{"compound": "Ca2ZnPb3Bi4", "space_group": "P-4m2, no. 115", "method": "ML-r²SCAN+rVV10", "ω_p [eV]": 3.9}
{"compound": "La2Al2Au", "space_group": "Cmmm, no. 65", "method": "ML-r²SCAN", "ω_p [eV]": 3.5}
{"compound": "ZrTeSe", "space_group": "C2/m, no. 12", "method": "ML-r²SCAN+rVV10", "ω_p [eV]": 0.9}
{"compound": "Mg4AlIn2Ni2", "space_group": "P4/mmm", "method": "ML-r²SCAN", "ω_p [eV]": 6.1}